Task: estimate the ML-r²SCAN and r²SCAN+rVV10 result for Hg1 Mg1 Te2 (space group Cm).
Answer: ionic permittivity 5.0

Q: What does ML-DFT (r2SCAN) give for CH3KO4S (space group P21/c)?
A: The ionic permittivity is 2.57.

Task: estimate the ML-DFT (r2SCAN) result for O3 Sn1 Zr1 (space group Pbam).
Answer: ionic permittivity 58

Task: estimate the ML-r²SCAN and r²SCAN+rVV10 result for Cs1 F1 S3 (space group P21/c).
Answer: ionic permittivity 2.20

Q: What does ML-r²SCAN and HSE06 give for Cu2 Ge1 Ni4 O11 Sc2 (space group P21)?
A: The ionic permittivity is 7.4.

Q: What does ML-r²SCAN+U and HSE06 give for NASICON-type magnesium titanium phosphate?
A: The ionic permittivity is 8.0.

Q: What does ML-PBEsol+U give for Ca1 Ir1 O6 Sr3 (space group R-3c)?
A: The ionic permittivity is 9.4.

Q: What does ML-r²SCAN and r²SCAN+rVV10 give for Hf1 Rb4 Te4 (space group I-42m)?
A: The ionic permittivity is 2.27.

Task: estimate the ML-PBEsol+U result for Ba3 Ca1 Ir1 O6 (space group R-3c).
Answer: ionic permittivity 10.8

Task: estimate the ML-DFT (r2SCAN) result for Ga1 Na1 O8 Rh4 (space group F-43m).
Answer: ionic permittivity 3.10

Q: What does ML-DFT (r2SCAN) give for Ba5V3O12Cl (barium chlorovanadate) (space group P63/m)?
A: The ionic permittivity is 7.7.

Task: estimate the ML-DFT (r2SCAN) result for Ge1 In6 S12 Zn1 (space group Cm).
Answer: ionic permittivity 7.2

Task: estimate the ML-r²SCAN and r²SCAN+rVV10 result for SnLaCuSe2S (space group Cmcm).
Answer: ionic permittivity 31.0

Task: estimate the ML-r²SCAN+U and HSE06 result for Sr2ScWO6 (space group R-3).
Answer: ionic permittivity 23.7

Task: estimate the ML-r²SCAN and HSE06 result for Cu2 Ga2 O8 W1 (space group C2/m).
Answer: ionic permittivity 12.4

Q: What does ML-DFT (r2SCAN) give for Ca4TbO(BO3)3 (space group Cm)?
A: The ionic permittivity is 7.6.

Q: What does ML-DFT (r2SCAN) give for B1 O6 Tm3 (space group Cmc21)?
A: The ionic permittivity is 9.3.

Task: estimate the ML-DFT (r2SCAN) result for Sr2TaO(PO4)2F (space group P21).
Answer: ionic permittivity 6.7

Q: What does ML-r²SCAN and r²SCAN+rVV10 give for Ba1 P2 S6 (space group P6/m)?
A: The ionic permittivity is 3.57.

Task: estimate the ML-DFT (r2SCAN) result for Sr2Cr2Bi3PO12 (space group P-1).
Answer: ionic permittivity 18.9

Q: What does ML-r²SCAN and r²SCAN+rVV10 give for In2 S5 Sr1 Te1 (space group Immm)?
A: The ionic permittivity is 17.7.

Q: What does ML-DFT (r2SCAN) give for Ba1 F2 O3 W1 (space group P21/c)?
A: The ionic permittivity is 10.3.

Task: estimate the ML-r²SCAN and r²SCAN+rVV10 result for Ba2 Se4 Ti1 (space group Pnma).
Answer: ionic permittivity 9.8

Task: estimate the ML-DFT (r2SCAN) result for Cu1 S7 Sn1 Tb3 (space group P63).
Answer: ionic permittivity 8.0